Estimates for ideal, clean interfaces

- Os (0001)/GaF3 (01-12) interface: ML-r²SCAN+rVV10 (remark: this method failed a lab check: work of separation) interface separation energy 0.84 J/m^2
- PrPt2 (111)/Ta2C (0001) interface: ML-r²SCAN+rVV10 interface separation energy 3.94 J/m^2
- LiCl (100)/InNbO4 (110) interface: ML-r²SCAN+rVV10 interface separation energy 0.45 J/m^2
- V3Si (100)/LiZn (100) interface: ML-r²SCAN+rVV10 interface separation energy 2.46 J/m^2
- TiAl(101) on BeO(11−20) (wurtzite structure): ML-r²SCAN+rVV10 (remark: this method failed a lab check: a work of adhesion's change between two substrates) work of interfacial separation per unit area 0.95 J/m^2
- F-43m AlSb(100) on I4/mmm Ba2ZnN2(101): ML-r²SCAN+rVV10 interface separation energy 0.72 J/m^2
- TiGa3 (112)/LaCuO3 (11-20) interface: ML-r²SCAN+rVV10 interface separation energy 3.45 J/m^2
- HoRh (111)/SrF2 (110) interface: ML-r²SCAN+rVV10 (remark: this method failed a lab check: work of separation) interface separation energy 1 J/m^2
- YSe (100)/Ti3AlC (100) interface: ML-r²SCAN+rVV10 interface separation energy 2.25 J/m^2
- tetragonal YSi2 (001)/SrHg (111) interface: ML-r²SCAN+rVV10 interface separation energy 1.6 J/m^2
- Pt6Si5 (001)/AgInSe2 (103) interface: ML-r²SCAN+rVV10 (remark: this method failed a lab check: work of separation) interface separation energy 1.39 J/m^2
- Hf (0001)/ZnTe (111)B interface: ML-r²SCAN+rVV10 (remark: this method failed a lab check: work of separation) interface separation energy 2.08 J/m^2